Surrogate-model predictions

surrogate r2SCAN+rVV10 gives Fd-3m ZrW2(110) on R-3m Ca2PI(0001) (remark: this method failed a lab check: work of separation) an interface separation energy of 0.75 J/m². surrogate r2SCAN+rVV10 predicts that Nb₄N₅ (100) [I4/m] grown on Mo₂GaC (0001) [P6₃/mmc] has an interface separation energy of 3.62 J/m². surrogate r2SCAN+rVV10 gives Ni₃N (0001) [P6₃22] grown on BeO (0001)B [P6₃mc] (remark: this method failed a lab check: work of separation) an interface separation energy of 1.69 J/m². surrogate r2SCAN+rVV10 predicts that Ba₂Nb₅O₉ (001) [P4/mmm] grown on TaO₂ (110) [P4₂/mnm] has an interface separation energy of 1.57 J/m². surrogate r2SCAN+rVV10 predicts that Pm-3m TmAu(100) on R-3m KSmS2(0001) (remark: this method failed a lab check: work of separation) has an interface separation energy of 0.44 J/m². surrogate r2SCAN+rVV10 gives Pt₂Si (101) [I4/mmm] grown on Fe₃Si (111) [Fm-3m] an interface separation energy of 4.4 J/m². surrogate r2SCAN+rVV10 predicts that Ag₃Sn (021) [Pmmn] grown on MgF₂ (100) [P4₂/mnm] (remark: this method failed a lab check: work of separation) has an interface separation energy of 0.36 J/m². surrogate r2SCAN+rVV10 predicts that Rh (110) [Fm-3m] grown on Zr₅Si₃ (0001) [P6₃/mcm] has an interface separation energy of 5.63 J/m². surrogate r2SCAN+rVV10 gives Y₄C₅ (010) [Pbam] grown on TaTe₂ (20-1) [C2/m] an interface separation energy of 1.48 J/m². surrogate r2SCAN+rVV10 predicts that YbPd (111) [Pm-3m] grown on PdGe (101) [Pnma] has an interface separation energy of 2.84 J/m². surrogate r2SCAN+rVV10 predicts that P-3m1 SrMg2Bi2(0001) on P-3m1 La2O2Se(0001) has an interface separation energy of 0.92 J/m². surrogate r2SCAN+rVV10 gives Pd (111) [Fm-3m] grown on BaAg₅ (0001) [P6/mmm] an interface separation energy of 3 J/m². surrogate r2SCAN+rVV10 gives NaCl (100) [Fm-3m] grown on Bi₂OS₂ (001) [P4/nmm] an interface separation energy of 0.51 J/m². surrogate r2SCAN+rVV10 predicts that WC (10-11) [P-6m2] grown on TlF (001) [Pbcm] (remark: this method failed a lab check: work of separation) has an interface separation energy of 1.26 J/m². surrogate r2SCAN+rVV10 predicts that Te (10-10) [P3₁21] grown on ZnSnO₃ (11-20) [R3c] has an interface separation energy of 0.49 J/m². surrogate r2SCAN+rVV10 gives ZrW₂ (111) [Fd-3m] grown on HgF₂ (111) [Fm-3m] (remark: this method failed a lab check: work of separation) an interface separation energy of 5.16 J/m². surrogate r2SCAN+rVV10 predicts that Nb₂B₃ (010) [Cmcm] grown on InAs (110) [F-43m] (remark: this method failed a lab check: work of separation) has an interface separation energy of 2.58 J/m². surrogate r2SCAN+rVV10 gives CrB (111) [Cmcm] grown on Ni (111) [Fm-3m] an interface separation energy of 4.49 J/m². surrogate r2SCAN+rVV10 predicts that Hf₂Ge (101) [I4/mcm] grown on LaRu₂ (100) [Fd-3m] has an interface separation energy of 3.51 J/m². surrogate r2SCAN+rVV10 predicts that Fm-3m Ir(100) on I4/mcm TiSb2(101) has an interface separation energy of 4.2 J/m². surrogate r2SCAN+rVV10 predicts that P63/mmc Co(10-10) on R-3m CuAlO2(01-12) (remark: this method failed a lab check: work of separation) has an interface separation energy of 1.45 J/m². surrogate r2SCAN+rVV10 predicts that PrHg (100) [Pm-3m] grown on Bi₄Ge₃O₁₂ (100) [I-43d] (remark: this method failed a lab check: work of separation) has an interface separation energy of 3.1 J/m². surrogate r2SCAN+rVV10 predicts that Ta₂C (0001) [P-3m1] grown on PtF₄ (100) [Fdd2] (remark: this method failed a lab check: work of separation) has an interface separation energy of 6.69 J/m². surrogate r2SCAN+rVV10 gives CdSe (110) [F-43m] grown on RbSmSe₂ (0001) [R-3m] an interface separation energy of 0.25 J/m².